Approximate values from a learned model for known or invented materials

With ML-DFT-HSE06, we obtain for In$_2$(TeO$_3$)$_3$ (space group Pnma) a refractive index (RI) of 2.02.